Surrogate-model predictions

L12 VRh3 (111) grown on cubic ZrRh3 (111)
functional: ML-estimated r2SCAN+rVV10
work per unit area to separate the interface into two free surfaces: 5.38 J/m^2

tetragonal Mo3B2 (100) grown on cubic TbHg (110)
functional: ML-estimated r2SCAN+rVV10
work per unit area to separate the interface into two free surfaces: 3.29 J/m^2

P4/mmm MnAl(201) on Fm-3m CaF2(110)
functional: ML-estimated r2SCAN+rVV10
remark: this method failed a lab check: work of separation
work per unit area to separate the interface into two free surfaces: 0.83 J/m^2

Pnma NiGe(001) on Cmc21 Gd3GaO6(110)
functional: ML-estimated r2SCAN+rVV10
remark: this method failed a lab check: work of separation
work per unit area to separate the interface into two free surfaces: 1.17 J/m^2

Pm-3m ZrIr3(111) on Pm-3m ScAl3(111)
functional: ML-estimated r2SCAN+rVV10
work per unit area to separate the interface into two free surfaces: 4.93 J/m^2

tetragonal Ca4Sb2O (001) grown on orthorhombic GaO2H (100)
functional: ML-estimated r2SCAN+rVV10
work per unit area to separate the interface into two free surfaces: 0.91 J/m^2

hexagonal titanium diboride (0001) grown on hexagonal tungsten disulfide (0001)
functional: ML-estimated r2SCAN+rVV10
remark: this method failed a lab check: work of separation
work per unit area to separate the interface into two free surfaces: 2.74 J/m^2

trigonal Co2AlSi2 (01-11) grown on cubic zirconium dodecaboride (100)
functional: ML-estimated r2SCAN+rVV10
work per unit area to separate the interface into two free surfaces: 2.93 J/m^2

D03 triiron silicide (111) grown on hexagonal tungsten mononitride (0001)
functional: ML-estimated r2SCAN+rVV10
work per unit area to separate the interface into two free surfaces: 5.4 J/m^2

hexagonal rhenium (0001) grown on rock-salt holmium arsenide (100)
functional: ML-estimated r2SCAN+rVV10
work per unit area to separate the interface into two free surfaces: 2.4 J/m^2

titanium disilicide (010) (Cmcm) grown on tetragonal molybdenum disilicide (001)
functional: ML-estimated r2SCAN+rVV10
work per unit area to separate the interface into two free surfaces: 3.31 J/m^2

P63/mmc Zn(0001) on Fd-3m Si(100)
functional: ML-estimated r2SCAN+rVV10
remark: this method failed a lab check: work of separation
work per unit area to separate the interface into two free surfaces: 1.45 J/m^2

AuCu3-type TmIn3 (100) grown on cubic Cu3Au (100)
functional: ML-estimated r2SCAN+rVV10
work per unit area to separate the interface into two free surfaces: 2.68 J/m^2

P21/c Pt5Se4(001) on Cmmm Ta5B6(010)
functional: ML-estimated r2SCAN+rVV10
work per unit area to separate the interface into two free surfaces: 2.18 J/m^2

F-43m GaP(100) on P-4m2 Si3Ge(112) [diamond structure (110)]
functional: ML-estimated r2SCAN+rVV10
work per unit area to separate the interface into two free surfaces: 2.31 J/m^2

tetragonal iron platinum (100) grown on monoclinic Co2Al9 (001)
functional: ML-estimated r2SCAN+rVV10
work per unit area to separate the interface into two free surfaces: 4.39 J/m^2